ML estimates for real and hypothetical materials.

With ML-HSE06, we obtain for a (100)-oriented RbK2PdF5 surface (space group P4/mbm) (from the bulk band edges) an ionization potential of 6.70 eV.
With ML-r2SCAN+rVV10, we obtain for the (11-2) surface of SmPtGeBr7 (space group P21/m) (from the bulk band edges) (remark: 4f levels left out) an ionization potential of 6.45 eV.
With ML-HSE06, we obtain for a (100)-oriented K2LiHgCl5 surface (space group Cmc2_1) (from the bulk band edges) an ionization potential of 7.22 eV.
Calculations on a (100)-oriented SrZnF4 surface (space group Cmc2_1) (from the bulk band edges) with ML-r²SCAN yield an ionization potential of 6.86 eV.
With ML-HSE06, we obtain for the (010) surface of Ca3Ta3Cu2N3O7 (space group P1) (from the bulk band edges) an ionization potential of 4.90 eV.
With ML-r2SCAN+rVV10, we obtain for the (13-2) surface of RbCl2 (space group C2/m) (from the bulk band edges) an ionization potential of 6.57 eV.
With ML-r²SCAN, we obtain for a (001)-oriented Rb6LaY3Au2S8 surface (space group P2_1/c) (from the bulk band edges) an ionization potential of 2.52 eV.
Calculations on a (001)-oriented CsLiO surface (space group Pnma) (from the bulk band edges) with ML-HSE06 yield an ionization potential of 2.65 eV.
With ML-HSE06, we obtain for a (111)-oriented MgMnV5O12 surface (space group P1) (from the bulk band edges) an ionization potential of 6.18 eV.
With ML-HSE06, we obtain for a (01-1) slab of strontium tungsten oxide (SrWO4) (space group P-1) (from the bulk band edges) an ionization potential of 8.10 eV.
With ML-HSE06, we obtain for the (110) surface of Pu(BrO3)4 (space group P42/n) (from the bulk band edges) an ionization potential of 9.71 eV.
With ML-HSE06, we obtain for the (001) surface of SrNb2O6 (space group C2221) (from the bulk band edges) an ionization potential of 7.49 eV.